At the ML-r2SCAN+rVV10 with HSE06 band edges level, 1L PdS2 on a Sc(10-10) electrode (remark: this method failed a lab check) shows an n-type SBH of 1.27 eV.
At the ML-r2SCAN+rVV10 level, amorphous Zn39La23Sn22Se16 oxide (remark: a learned potential made the glass) shows a formation energy per atom of -2.13 eV/atom.
According to ML-r2SCAN+rVV10, amorphous 57.5P2O5·42.5SiO2 (remark: a learned potential made the glass) has a formation energy per atom of -2.40 eV/atom.
At the ML model of the study of adsorption in HSE06+D4 (starting from r2SCAN's structures) level, the (100) face of SrBe2N2 (strontium beryllium nitride) [P-4n2, #118] shows a Cl* adsorption energy ΔE_ads (hybrid DFT, HSE06+D4) of -2.09 eV.
At the ML-GW (G₀W₀@r2SCAN) level, K3PrZnH8 (potassium praseodymium zinc hydride) [C2, #5] (remark: 4f levels left out) shows a predicted band gap of 5.03 eV.
At the ML-r2SCAN+rVV10 level, RbTaTeO6 [Imma] (remark: without LO-TO splitting) shows a top zone-centre optical mode of 919 cm^-1.
At the ML-DFT-r2SCAN level, the (110) face of CaVO3 (calcium vanadium oxide) [P-1, #2] (from the bulk band edges) shows an ionization potential of 3.98 eV.
According to ML-DFT-r2SCAN, amorphous ZrO2 with a crystalline AlMo metal gate, with 7 O/nm² at the interface (remark: a learned potential made the glass; this method failed a lab check) has an EWF of 3.85 eV.
According to ML-r2SCAN+rVV10 with HSE06 band edges, Pt(111) on NaCl(001) (rock salt structure) has an n-type SBH of 3.78 eV.
At the ML-r2SCAN+rVV10 with HSE06 band edges level, 1L SnSe on an Os(0001) electrode (remark: this method failed a lab check) shows an n-type SBH of 0.72 eV.
According to ML-DFT-r2SCAN, Ti with Pb in solid solution (450 K) has an intergranular segregation free energy of -0.36 eV.
According to ML-r2SCAN+U, TiRuO4 (titanium ruthenium oxide) [I41/a, #88] has an average linear thermal expansivity at room temperature of 5.8 ×10⁻⁶ K⁻¹.
At the ML-DFT-r2SCAN level, a neutral missing Ga atom in Li3Y2GaN4 (lithium yttrium gallium nitride) [P-421m, #113] (Ga-rich) shows an energy of formation of 4.76 eV.
At the ML-r2SCAN+rVV10 level, Ti2Tl5GaHg7W [R-3m, #166] shows a predicted band gap of 0.00 eV.
At the ML-DFT-r2SCAN level, VCr3Ni12B2Ru5 [P4mm, #99] shows an average linear thermal expansivity at room temperature of 9.3 ×10⁻⁶ K⁻¹.
At the ML-HSE06+SOC level, an In0.625Al0.3125Ga0.0625P/GaPSb (6.25% Sb) heterostructure (substrate: In0.375Al0.625As(001)) (remark: this method failed a lab check) shows an E_v(In0.625Al0.3125Ga0.0625P) - E_v(GaP0.9375Sb0.0625) of -0.56 eV.
At the ML-DFT-r2SCAN level, Al7S10 (aluminum sulfide) [R32, #155] (temperature: 300) shows an isotropic average of the lattice thermal conductivity tensor at room temperature without isotopic disorder (phonon Boltzmann equation, r2SCAN meta-GGA) of 5.4 W/(m·K).
According to ML-DFT-r2SCAN, Ba2Pd6GeAs [P-43m, #215] has a plasma energy ħω_p of 2.95 eV.
According to ML-DFT-r2SCAN, KIrPtGeAs [Imm2] has a predicted band gap of 0.00 eV.
According to ML-r2SCAN+rVV10, δ-Ni2Si(101) on top of fcc Cu(111), coincidence cell 2 (remark: this method failed a lab check) has a work of separation of 3.49 J/m².
According to ML-DFT-r2SCAN, the (001) surface of Li4Ba3Si2N6 [C2/m] has a γ_surf of 0.72 J/m².
At the ML-DFT-r2SCAN level, the (310) surface of Hf3TiO8 [P-43m] shows an ionization potential of 6.99 eV.
According to ML-DFT-HSE06, the (11-1) surface of MgNi2(PO4)2 [C2/c] (from the bulk band edges) has an ionization potential of 8.63 eV.
At the ML-DFT-r2SCAN level, PrNiIn2 [I4/mmm] shows a shear modulus μ of 35.4 GPa.